Estimated by a model fitted to DFT

α-Al2O3, nearest-neighbor pair of interstitial F and a Zr_Al substitution; ML-estimated HSE06 (remark: shallow levels aren't counted); -1/-2 thermodynamic level (from VBM) 7.71 eV
4H-SiC, Cl_C substitution paired with Ti at a Si site; surrogate HSE06 (remark: shallow levels aren't counted); transition level above valence band (+1/0) 2.64 eV
HfZrO4 in Pc, Ge_Hf-Re_Zr complex, an ordered alloy; surrogate HSE06; reaction energy gain for Ge_Hf(-2) + Re_Zr(-1) → Ge_Hf–Re_Zr(-3) -0.05 eV
tetragonal ZrO2, Ru interstitial carrying total charge +2; ML-estimated HSE06; rate-limiting migration barrier 2.84 eV
sinoite (Si2N2O), complex of substitutional C on the O sublattice and Sb replacing a Si atom; ML-predicted HSE06; fixed-charge binding energy (q = -3) -0.36 eV
wurtzite ZnO, sulfur at an oxygen site next to tin replacing a zinc atom; ML-HSE06; binding energy associated with S_O(0) + Sn_Zn(+1) → S_O–Sn_Zn(+1) -0.08 eV
zinc-blende GaSb in F-43m, Al_Ga substitution next to a Te_Sb substitution; estimated HSE06; Fermi-level-dependent binding energy at the conduction band's bottom 0.06 eV
tetragonal SrTiO3, Te substituting for O immediately neighbouring Ca substituting for Ti; surrogate HSE06 (remark: shallow levels aren't counted); (0/-2) level measured from the valence band maximum 1.67 eV
wurtzite GaN, nearest-neighbor pair of a Li interstitial and a Si atom occupying a N site; ML-predicted HSE06 (remark: shallow levels aren't counted); energy of the +1/0 transition above the valence band top 1.02 eV
beta-Ga2O3 in C2/m, beryllium in place of one gallium atom paired with an Y_Ga substitution; surrogate HSE06; binding energy of the neutral pair 0.31 eV
fluorite CaF2, single H interstitial and one Nb atom in place of a host Ca atom side by side; ML-predicted HSE06 (remark: shallow levels aren't counted); +3/+2 level relative to the VBM 3.47 eV
monoclinic HfO2, vacancy-assisted N on O sites (with V_O), q = -1; ML-estimated r2SCAN; migration barrier 3.06 eV
Sc2O3 in Ia-3, vacancy-mediated Te diffusion, bixbyite, on O's site, paired with a vacancy of O, charge +2; surrogate r2SCAN; migration barrier 2.5 eV
low quartz (SiO2), vacant Si site immediately neighbouring H at an interstitial site; ML-estimated HSE06; binding energy for v_Si(-1) + H_i(+1) → v_Si–H_i(0) 3.61 eV
wurtzite AlN, S_N substitution beside a Nb_Al substitution; ML-predicted HSE06 (remark: shallow levels aren't counted); position of the +2/+1 level above the VBM 2.95 eV
diamond cubic Si, nearest-neighbour configuration of Pd occupying one Si site and an extra O atom between lattice sites; estimated HSE06; binding energy (positive if they attract) (Fermi level at the valence band's top) 0.31 eV